Estimates from a network trained on simulations

orthorhombic Rb₂SbCl₅ (C222) by ML-HSE06 => predicted band gap 3.85 eV
rhombohedral Ca₂Nb₃WO₁₂ (R-3m) by ML-HSE06 => predicted band gap 1.33 eV
cubic RbCu₇Br₁₂ (Im-3) by ML-HSE06 => predicted band gap 0.00 eV
orthorhombic Ba₆Sc₅N₂ (Pmmn) by ML-HSE06 => predicted band gap 0.00 eV